According to ML-r²SCAN+rVV10 with HSE06 band edges, the Sr-terminated orthorhombic perovskite-structured SrHfO3(101)–Ga(010) interface has an electron barrier of 2.0 eV.